Estimated by a model fitted to DFT

Ni3P(101)/Ta2Si(112) stack
functional: ML-predicted r2SCAN+rVV10
work of separation: 4.2 J/m²

CuBS2(110)/RbAlF4(100) stack
functional: ML-predicted r2SCAN+rVV10
work of separation: 0.27 J/m²

TiSi(210)/Na(110) interface
functional: ML-predicted r2SCAN+rVV10
remark: this method has passed no lab check, and failed one on pairs that react
work of separation: 1.11 J/m²

I4/mcm Fe2B(211) on Cmce CoGe2(110)
functional: ML-predicted r2SCAN+rVV10
work of separation: 3.41 J/m²

Ir(001) on Si-ended Ti3SiC2(0001) (312 MAX structure)
functional: ML-predicted r2SCAN+rVV10
remark: this method has passed no lab check, and failed one on pairs that react
work of separation: 6.05 J/m²

Sc2C(0001)/AgInS2(101) stack
functional: ML-predicted r2SCAN+rVV10
remark: this method failed a lab check: work of separation
work of separation: 2.92 J/m²

Mo2C(010)/CaO(100) stack
functional: ML-predicted r2SCAN+rVV10
remark: this method failed a lab check: work of separation
work of separation: 1.26 J/m²

WN(10-10)/FeAs2(101) stack
functional: ML-predicted r2SCAN+rVV10
remark: this method failed a lab check: work of separation
work of separation: 1.73 J/m²

ThIr5(11-21)/Ag(100) stack
functional: ML-predicted r2SCAN+rVV10
work of separation: 2.77 J/m²

Pm-3m AuZn(100) on P63/mmc BN(0001)
functional: ML-predicted r2SCAN+rVV10
remark: this method failed a lab check: work of separation
work of separation: 0.46 J/m²

Mo(111)/IrO2(110) stack
functional: ML-predicted r2SCAN+rVV10
work of separation: 3.75 J/m²

I41md TaP(001) on Fd-3m Si(111)
functional: ML-predicted r2SCAN+rVV10
remark: this method failed a lab check: work of separation
work of separation: 4.27 J/m²

ZrTe3(001)/NdGa2(10-12) stack
functional: ML-predicted r2SCAN+rVV10
work of separation: 1.4 J/m²

Fd-3m Ti2C(111) on Cmcm SrSn(010)
functional: ML-predicted r2SCAN+rVV10
work of separation: 1.69 J/m²

P-3m1 Ni2In3(10-10) on P63/mmc Ti(10-11)
functional: ML-predicted r2SCAN+rVV10
work of separation: 3.84 J/m²

P6/mmm TiB2(0001) on R-3 CrGeTe3(0001)
functional: ML-predicted r2SCAN+rVV10
remark: this method failed a lab check: work of separation
work of separation: 2.45 J/m²

NbB2(11-20)/Cr3C(001) stack
functional: ML-predicted r2SCAN+rVV10
work of separation: 5.88 J/m²

Ta2Ni(110)/Pd3Sn(111) stack
functional: ML-predicted r2SCAN+rVV10
work of separation: 4.26 J/m²

fcc Co(110)/Ag3Sn(100) stack
functional: ML-predicted r2SCAN+rVV10
work of separation: 2.75 J/m²

Zr5Si3(10-10)/HgPo(110) stack
functional: ML-predicted r2SCAN+rVV10
work of separation: 2.62 J/m²

Im-3m Ir3Ge7(110) on P63/mmc Cd(10-11)
functional: ML-predicted r2SCAN+rVV10
work of separation: 1.88 J/m²

Cu3Au(100)/Ca4Sb2O(001) stack
functional: ML-predicted r2SCAN+rVV10
remark: this method failed a lab check: work of separation
work of separation: 1.48 J/m²

HgF2(111)/LiC(101) stack
functional: ML-predicted r2SCAN+rVV10
work of separation: 0.86 J/m²

Ti5Si4(001)/Li(100) stack
functional: ML-predicted r2SCAN+rVV10
work of separation: 1.97 J/m²

Tm(10-10)/Nb2AlC(0001) stack
functional: ML-predicted r2SCAN+rVV10
work of separation: 3.48 J/m²

P-3m1 PdTe2(0001) on P63/mmc Na3Sb(0001)
functional: ML-predicted r2SCAN+rVV10
remark: this method failed a lab check: work of separation
work of separation: 0.57 J/m²

P63/mmc Ru(0001) on P6/mmm SrAg5(0001)
functional: ML-predicted r2SCAN+rVV10
work of separation: 2.89 J/m²

Fe3O4(100)/AgCoO2(10-10) stack
functional: ML-predicted r2SCAN+rVV10
remark: this method failed a lab check: work of separation
work of separation: 1.69 J/m²

NbB2(0001)/TiSb2(101) stack
functional: ML-predicted r2SCAN+rVV10
work of separation: 3.64 J/m²

LaPb3(110)/Ba2BiSbO6(11-20) stack
functional: ML-predicted r2SCAN+rVV10
remark: this method failed a lab check: work of separation
work of separation: 1.44 J/m²

CuAl2(101)/InS(100) stack
functional: ML-predicted r2SCAN+rVV10
remark: this method failed a lab check: work of separation
work of separation: 0.98 J/m²

Ta4AlC3(0001)/Zr2Si(001) stack
functional: ML-predicted r2SCAN+rVV10
work of separation: 3.9 J/m²